README: all listed values are machine-learned estimates of what the stated method would give and should not be cited as calculations or measurements. Some random noise has been added.

What does estimated hybrid DFT (HSE06) give for the binding energy (positive if they attract) (between neutral defects) of Pd on Mg's site next to interstitial Au in MgO (Fm-3m)? about 5.8 eV.
With estimated DFT (r2SCAN), the segregation energy (final minus initial energy as the dopant leaves the semiconductor interior for the best interface site) for an extra Pt atom between lattice sites at the interface between Er5Si3 and Si (111) (remark: an idealized interface) is -3.4 eV.
The estimated r2SCAN+rVV10 value of the relaxed work of separation (cost per unit area of detaching the film, with the impurity on the more favourable face) for Cu (111) on baddeleyite-type HfO2 (-111) with O at 9.2 atoms per nm² where the two meet (remark: this method failed a lab check: a work of adhesion's change between two substrates) is 0.8 J/m².
System: a film of Na (110) on rock salt-type TaN (001) with S at 1.67 monolayer coverage at the interface (remark: not checked against measurements); functional: estimated DFT (r2SCAN); impurity-modified work of separation: about 0.8 J/m².
Evaluating the best-site segregation energy (interface minus semiconductor interior) for Zn at a site normally held by Si placed at the Os-on-Si (110) interface (remark: an idealized interface) with estimated DFT (r2SCAN) gives about -1.90 eV.
Result for NiGe (111) coated with Os (0001), with Cl at 0.20 monolayer coverage at the boundary (remark: not checked against measurements), estimated DFT (r2SCAN) level, work of adhesion (energy per area to part the interface into relaxed surfaces, leaving the impurity where the energy is lower): 0.56 J/m².
We report the estimated r2SCAN+rVV10 work of separation for the Ru (0001)-on-baddeleyite-type HfO2 (111) interface carrying O at a coverage of 0.25 ML (remark: this method failed a lab check: a work of adhesion's change between two substrates) as 1.58 J/m².
Based on estimated hybrid DFT (HSE06), the binding energy Eb (neutral pair from neutral constituents, positive if bound) for the Sb-Si pair (SbGa–SiGa) in zinc-blende gallium monoarsenide is estimated at about 0.09 eV.
Going by estimated DFT (r2SCAN), the relaxed work of adhesion for the interface between Mg (0001) and TiB (210) containing a sheet density of 6.4e14 C atoms per cm² (remark: not checked against measurements) should be 2.00 J/m².
Entry for an extra Nb atom between lattice sites at the interface of Si (001) with an overlayer of a-Y0.8Al0.2O1.5 (remark: an idealized interface; a learned potential made the glass): estimated DFT (r2SCAN) energy of segregation (dopant at the optimal interface site minus dopant in the semiconductor) = -0.4 eV.
The estimated DFT (r2SCAN) data give the relaxed separation work for a film of Ir (111) on ZnGa2O4 (001) with 5.8 atoms/nm² of C at the interface (remark: not checked against measurements) as 0.7 J/m².
For the relaxed work of adhesion for the Sb (0001)-on-Zr-terminated ZrB2 (0001) interface carrying 0.43 ML of Zr (remark: not checked against measurements), the estimated DFT (r2SCAN) value is about 3.0 J/m².
Within the estimated DFT (r2SCAN) approximation, the segregation energy (energy change on moving the dopant from inside the semiconductor to its most stable interface site) for C at a site normally held by Si at the interface between PdGe and Si (001) (remark: an idealized interface) takes the value -0.6 eV.
The estimated DFT (r2SCAN) data give the minimum segregation energy (interface minus semiconductor interior, at the most favourable site) for F at an interstitial site at the interface that Si (111) forms with Zr2Cu (remark: an idealized interface) as -2.14 eV.
The estimated DFT (r2SCAN) result for the work of adhesion (energy per area to part the interface into relaxed surfaces, leaving the impurity where the energy is lower) of Cr (110) on Ta2C (01-12) with F impurities at 1.3e15 cm⁻² where the two meet (remark: not checked against measurements) is 0.8 J/m².
In this work, the binding energy (positive if they attract) (between neutral defects) for the lithium–platinum complex (Li_i–Pt_i) in Ge (germanium) at the estimated hybrid DFT (HSE06) level is 0.75 eV.
We report the estimated hybrid DFT (HSE06) binding energy (positive if they attract) (between neutral defects) for a pair made of interstitial Zn and a substitutional Ca atom in elemental silicon-I as about 2.91 eV.
